Approximate values from a learned model (not first-principles results)

Calculations on the rhombohedral ZnTiO₃(0001)/rhombohedral Ga₂O₃(011̄2) interface with ML-r2SCAN+rVV10 (remark: this method failed a lab check) yield a work of separation W_sep of 1.58 J/m^2.
With ML-r2SCAN+rVV10, we obtain for P63/mmc Nb4AlC3(0001) on C2/m TiO(20-1) (remark: this method failed a lab check) a work of separation W_sep of 2.90 J/m^2.
Calculations on the tetragonal Sn(110)/tetragonal LaCuOSe(102) interface with ML-r2SCAN+rVV10 (remark: this method failed a lab check) yield a work of separation W_sep of 0.71 J/m^2.
With ML-r2SCAN+rVV10, we obtain for the hexagonal Hf(0001)/CuAu-type NbIr(101) interface (remark: this method failed a lab check) a work of separation W_sep of 4.79 J/m^2.
Calculations on R-3m PdCoO2(01-12) on R-3m BaGeF6(11-20) with ML-r2SCAN+rVV10 (remark: this method failed a lab check) yield a work of separation W_sep of 0.48 J/m^2.
With ML-r2SCAN+rVV10, we obtain for the monoclinic Y₂Si₂O₇(110)/orthorhombic SrCaSn(001) interface (remark: this method failed a lab check) a work of separation W_sep of 1.03 J/m^2.
Calculations on Fd-3m ZnGa2O4(110) on R-3m Ba3V2O8(01-12) with ML-r2SCAN+rVV10 (remark: this method failed a lab check) yield a work of separation W_sep of 1.38 J/m^2.
Calculations on the TaN(112̄0) (P6̄2m)/tetragonal SnO₂(101) interface with ML-r2SCAN+rVV10 (remark: this method failed a lab check) yield a work of separation W_sep of 2.33 J/m^2.
Calculations on P4/nmm AgLaOS(001) on I-42d CuGaSe2(110) with ML-r2SCAN+rVV10 (remark: this method failed a lab check) yield a work of separation W_sep of 0.87 J/m^2.
Calculations on the body-centered cubic Mo(110)/monoclinic Sr₂B₂O₅(001) interface with ML-r2SCAN+rVV10 (remark: this method failed a lab check) yield a work of separation W_sep of 1.07 J/m^2.
With ML-r2SCAN+rVV10, we obtain for the trigonal SrMg₂Sb₂(0001)/cubic AuZn(100) interface (remark: this method failed a lab check) a work of separation W_sep of 1.59 J/m^2.
Calculations on the tetragonal AlInP₂(100) [zincblende (110)]/tetragonal MgAs₄(101) interface with ML-r2SCAN+rVV10 (remark: this method failed a lab check) yield a work of separation W_sep of 0.85 J/m^2.